ML-r2SCAN gives Fe-B-Si amorphous alloy (12 at.% B and 7 at.% Si, balance Fe) (remark: a learned potential made the glass) an energy of formation ΔE_f of 0.02 eV atom⁻¹. ML-r²SCAN+rVV10 gives amorphous Ge17Sn11Se72 (remark: a learned potential made the glass) an energy of formation ΔE_f of -0.19 eV atom⁻¹. ML-r²SCAN+rVV10 gives a-AlLaON (32.6 at.% Al, 10.9 at.% La, 39 at.% O and 17.5 at.% N) (remark: a learned potential made the glass) an energy of formation ΔE_f of -2.72 eV atom⁻¹. ML-r²SCAN+rVV10 gives amorphous silicon zirconium lanthanum oxide (Zr/(Si+Zr+La) = 0.21, La/(Si+Zr+La) = 0.19) (remark: a learned potential made the glass) an energy of formation ΔE_f of -3.27 eV atom⁻¹. ML-r²SCAN+rVV10 predicts that a-C-H-Sb-N (17 at.% H, 8 at.% Sb and 6 at.% N, balance C, mass density 2.352 g cm⁻³) (remark: a learned potential made the glass) has an energy of formation ΔE_f of 0.32 eV atom⁻¹. ML-r²SCAN+rVV10 gives amorphous zirconium barium oxide (Ba/(Zr+Ba) = 0.35) (remark: a learned potential made the glass) an energy of formation ΔE_f of -3.54 eV atom⁻¹. ML-r²SCAN+rVV10 gives a-Ag-Se-Te (34 at.% Se and 12 at.% Te, balance Ag) (remark: a learned potential made the glass) an energy of formation ΔE_f of -0.04 eV atom⁻¹. ML-r²SCAN+rVV10 predicts that a-Te-Ge-Se (24 at.% Ge and 6 at.% Se, balance Te) (remark: a learned potential made the glass) has an energy of formation ΔE_f of 0.05 eV atom⁻¹. ML-r²SCAN+rVV10 predicts that amorphous phosphorus aluminum hafnium oxide (Al/(P+Al+Hf) = 0.38, Hf/(P+Al+Hf) = 0.23) (remark: a learned potential made the glass) has an energy of formation ΔE_f of -3.03 eV atom⁻¹. ML-r²SCAN+rVV10 predicts that amorphous tin gallium zirconium zinc oxide (Ga/(Sn+Ga+Zr+Zn) = 0.29, Zr/(Sn+Ga+Zr+Zn) = 0.19, Zn/(Sn+Ga+Zr+Zn) = 0.09) (remark: a learned potential made the glass) has an energy of formation ΔE_f of -2.18 eV atom⁻¹. ML-r2SCAN predicts that Co-Zr-Nb amorphous alloy (40 at.% Zr and 7 at.% Nb, balance Co) (remark: a learned potential made the glass) has an energy of formation ΔE_f of -0.06 eV atom⁻¹. ML-r2SCAN predicts that Fe-Co-Al-B amorphous alloy (18 at.% Co, 18 at.% Al and 13 at.% B, balance Fe) (remark: a learned potential made the glass) has an energy of formation ΔE_f of -0.05 eV atom⁻¹. ML-r²SCAN+rVV10 gives amorphous B50N46H4 at 3.420 g/cm³ (remark: a learned potential made the glass) an energy of formation ΔE_f of -0.70 eV atom⁻¹. ML-r²SCAN+rVV10 gives amorphous Sb40Te32Se28 (remark: a learned potential made the glass) an energy of formation ΔE_f of -0.09 eV atom⁻¹. ML-r²SCAN+rVV10 gives a-SiYBON (29.1 at.% Si, 9.1 at.% Y, 1.2 at.% B, 34.6 at.% O and 26.1 at.% N) (remark: a learned potential made the glass) an energy of formation ΔE_f of -2.28 eV atom⁻¹. ML-r²SCAN+rVV10 predicts that amorphous tantalum zinc titanium oxide (Zn/(Ta+Zn+Ti) = 0.27, Ti/(Ta+Zn+Ti) = 0.26) (remark: a learned potential made the glass) has an energy of formation ΔE_f of -2.84 eV atom⁻¹. ML-r²SCAN+rVV10 predicts that amorphous tantalum zirconium strontium oxide (Zr/(Ta+Zr+Sr) = 0.38, Sr/(Ta+Zr+Sr) = 0.23) (remark: a learned potential made the glass) has an energy of formation ΔE_f of -3.38 eV atom⁻¹. ML-r²SCAN+rVV10 gives amorphous Si84Ge6Ta5Sn5 oxide (remark: a learned potential made the glass) an energy of formation ΔE_f of -2.83 eV atom⁻¹. ML-r²SCAN+rVV10 gives amorphous B42Si41Ni17 oxide (remark: a learned potential made the glass) an energy of formation ΔE_f of -2.65 eV atom⁻¹. ML-r²SCAN+rVV10 gives a-AlSiBON (26 at.% Al, 13.2 at.% Si, 2.1 at.% B, 38.7 at.% O and 19.9 at.% N) (remark: a learned potential made the glass) an energy of formation ΔE_f of -2.40 eV atom⁻¹. ML-r²SCAN+rVV10 gives amorphous hafnium aluminum scandium oxide (Hf0.93Al0.04Sc0.03O1.965) (remark: a learned potential made the glass) an energy of formation ΔE_f of -3.72 eV atom⁻¹. ML-r²SCAN+rVV10 gives amorphous C92H8 at 2.639 g/cm³ (remark: a learned potential made the glass) an energy of formation ΔE_f of 0.57 eV atom⁻¹. ML-r²SCAN+rVV10 gives amorphous silicon tungsten tin indium oxide (W/(Si+W+Sn+In) = 0.21, Sn/(Si+W+Sn+In) = 0.21, In/(Si+W+Sn+In) = 0.13) (remark: a learned potential made the glass) an energy of formation ΔE_f of -2.36 eV atom⁻¹. ML-r²SCAN+rVV10 predicts that amorphous Ga35As41Te24 (remark: a learned potential made the glass) has an energy of formation ΔE_f of -0.18 eV atom⁻¹.